Estimated by a model fitted to DFT

Compound, Functional, Remark, Work of separation [J/m^2]
Bi(0001) on LaGaO3(100) (orthorhombic perovskite structure), ML-predicted r2SCAN+rVV10, this method failed a lab check: a work of adhesion's change between two substrates, 0.45
P63/mmc AuSn(10-10) on Cmmm Ta5B6(010), ML-predicted r2SCAN+rVV10, -, 2.05
I4/mmm NbPd3(112) on Pnma PtSi(011), ML-predicted r2SCAN+rVV10, -, 3.16
tetragonal InBi(102) on a cubic VH₂(110) substrate, ML-predicted r2SCAN+rVV10, -, 1.06